* Hg$_{5}$TeSe$_{4}$ [I$\bar{4}$]: ML-HSE G 14 GPa
* Sr$_{3}$WN$_{4}$ [Cmm2]: ML-r²SCAN valence-band hole effective mass 3 mₑ
* B [R$\bar{3}$m], H$_\text{i}$ center, defect formation energy minimized over growth conditions: ML-r2SCAN with HSE06 band edges (remark: further charges may be stable) E$_{form}$ (E$_{F}$ at midgap) 2.4 eV
* Hg1 Mg1 Se6 Si1 [P3$_{1}$]: ML-r2SCAN+rVV10 CBM effective mass 0.4 mₑ
* ZrSe$_{3}$ (001) (P2$_{1}$/m) covered by Ni$_{3}$S$_{2}$ (10$\bar{1}$1) (R32): ML-r2SCAN+rVV10 with HSE06 band edges (remark: this method failed a lab check) n-type Schottky barrier height 0.2 eV
* TaNb2Cr9Mo3W [F-43m]: ML-r²SCAN heat of formation 0.1 eV/atom
* LaPb3 on AlN(000-1): ML-r2SCAN with HSE06 band edges (remark: this method failed a lab check) n-type Schottky barrier height 3.0 eV
* tetragonal Zr₂Fe₄RhInB₂ [P4/mbm, No. 127], (100) surface: ML-r²SCAN surface formation energy 2.2 J/m^2
* La6Gd2Zn2In3Ga3O23 [P1]: ML-r²SCAN ion-clamped dielectric constant 4.5
* a-Al-Hf-Si-O-N (cation ratio Al:Hf:Si = 83:12:5, N/(N+O) = 0.05): ML-r2SCAN+rVV10 (remark: a learned potential made the glass) E$_{form}$ -3.2 eV/atom
* BaGe$_{6}$N$_{8}$ [Imm2]: an ML model of an optimally tuned hybrid with spin-orbit coupling estimated VBM–CBM gap 4.6 eV
* C$_{2}$H$_{8}$SnGeNSe$_{4}$ [P2$_{1}$], neutral V$_\text{Se}$ center, Se-rich: ML-r2SCAN+rVV10 E$_{form}$ 0.9 eV
* HfNBr [R$\bar{3}$m], evaluated at temperature T = 300 K: ML-r2SCAN+rVV10 lattice thermal conductivity without isotope scattering 15 W/m-K
* Ca$_{4}$Pb$_{2}$N [I4$_{1}$/amd], neutral V$_\text{N}$ center, N-rich: ML-r²SCAN E$_{form}$ 2.4 eV
* La$_{3}$Mg$_{5}$Pd$_{4}$ [P4/mmm]: ML-r²SCAN bulk modulus K 62 GPa
* I4/mcm CuAl2(110) on R-3c LaAlO3(01-12): ML-r2SCAN+rVV10 with HSE06 band edges (remark: this method failed a lab check) n-type Schottky barrier height 1.9 eV
* VO(BeO4)·6H2O [P-1]: ML-r2SCAN+U+rVV10 valence-band hole effective mass 20 mₑ
* Ga (010) in contact with Nb-ended 211 MAX-structured Nb$_{2}$AlC (0001): ML-r2SCAN+rVV10 (remark: this method failed a lab check) ideal work of separation (W$_{sep}$) 3.7 J/m^2
* ScPd$_{3}$ (110) (Pm$\bar{3}$m)/HgCdO$_{2}$ (11$\bar{1}$) (C2/m) stack: ML-r2SCAN+rVV10 (remark: this method failed a lab check) separation work 2.4 J/m^2
* YPb$_{3}$/Si (100), with interfacial Ti: ML-r2SCAN with HSE06 band edges (remark: this method failed a lab check) n-type Schottky barrier height 0.2 eV
* RbLiSi10O21 [P2/c]: ML-r²SCAN heat of formation -3.0 eV/atom
* As$_{2}$Te$_{3}$ (100) (C2/m) on a BaAl$_{2}$O$_{4}$ (0001) (P6$_{3}$22) substrate: ML-r2SCAN+rVV10 with HSE06 band edges valence band offset E$_{v}$(film) − E$_{v}$(substrate) 2.0 eV
* a-SiTaAlO$_{x}$ (Si:Ta:Al = 57:22:21): ML-r²SCAN (remark: a learned potential made the glass) estimated E$_{gap}$ (incl. tail states) 3.8 eV
* Rb$_{2}$GaSnAsN$_{2}$ [P1]: ML-r2SCAN+rVV10 valence-band hole effective mass 1.1 mₑ